Ag2PbP2O7 (space group P-1) was studied in ML-DFT (r2SCAN), where its E_f equals -1.8 eV atom⁻¹.
Ca6Cu5PS7 (space group P63/mmc) was studied in ML-r2SCAN+rVV10, where its E_f equals -1.6 eV atom⁻¹.
Within ML-DFT (r2SCAN), Sc7AlFe2Pd14 (space group Pm) is found to have an E_f of -0.8 eV atom⁻¹.
Within ML-DFT (r2SCAN), Sr6TiV2Cr4Ni18 (space group I4mm) is found to have an E_f of 0.0 eV atom⁻¹.
Within ML-DFT (r2SCAN), Y9Zn9Ir2PdPt6 (space group P-3m1) is found to have an E_f of -0.9 eV atom⁻¹.
Gd4IrSe3 (space group I-43m) was studied in ML-r2SCAN+rVV10, where its E_f equals -1.7 eV atom⁻¹.
BaLiScS3 (space group Cmcm) was studied in ML-DFT (r2SCAN), where its E_f equals -2.2 eV atom⁻¹.
Within ML-DFT (r2SCAN), Ti4PdOs (space group I4/mcm) is found to have an E_f of -0.5 eV atom⁻¹.